# Neural-network predictions for materials that may not exist

Li2CaNi3O8 (P4_332, cubic), vacancy on the oxygen sublattice (V_O), under the most favorable growth conditions for the defect; ML-r2SCAN with HSE06 band edges (remark: further charges may be stable); formation energy for E_F in the middle of the band gap 1.2 eV
Be4V4As7N (P1, triclinic); ML-r2SCAN; predicted energy gap 0.0 eV
amorphous Se55Ta39Sn6; ML-r2SCAN with HSE06's shift (remark: a learned potential made the glass; this method failed a lab check); predicted Tauc gap 2.0 eV
Ba3TiO5 (R3, rhombohedral); ML-r2SCAN; incompressibility 68 GPa
amorphous Ba0.7Y0.3O1.15 on GaN; ML-r2SCAN with hybrid band edges (remark: a learned potential made the glass; this method failed a lab check); ΔE_c (insulator relative to the semiconductor) 1.0 eV
CaTa4O8 (Cm, monoclinic), neutral vacancy on the oxygen sublattice (V_O), O-rich regime; ML-r2SCAN; energy of formation 5.9 eV
MgB2C2 (Cmce, orthorhombic), antimony-on-carbon substitution (Sb_C); ML-r2SCAN with HSE06 band edges (remark: further charges may be stable); trap level E_t − E_v (+/0) 1.5 eV
amorphous Sb20Sn20Te60; ML-r2SCAN+rVV10 (remark: a learned potential made the glass); formation energy per atom (E_form) 0.0 eV/atom
CuAs (P6_3/mmc, hexagonal); ML-PBEsol; predicted energy gap 0.0 eV
amorphous Al2O3-SrO (molar ratio 37:63); ML-r2SCAN+rVV10 (remark: a learned potential made the glass); formation energy per atom (E_form) -3.2 eV/atom
amorphous S87La13 oxide; ML-r2SCAN (remark: a learned potential made the glass); predicted bandgap with tail states 4.1 eV
MgGa2Se4 (R-3m, rhombohedral); ML-r2SCAN and r2SCAN+rVV10; static dielectric constant ε_0 10
SrZrO3/NaTaO3 interface on a (001) SrTiO3 substrate; an ML model of a dielectric-dependent hybrid + spin-orbit coupling (remark: this method failed a lab check); conduction band lineup (second layer measured from the first layer) -1.4 eV
Ag3Ge2 (C2/m); ML-r2SCAN; modulus of rigidity 19 GPa
EuGdMgReO6 (I-4, tetragonal); ML-HSE06; predicted energy gap 1.1 eV
boron subarsenide (B6As), carbon-on-arsenic substitution (C_As); ML-r2SCAN with HSE06 band edges (remark: further charges may be stable); trap level E_t − E_v (0/−) 0.4 eV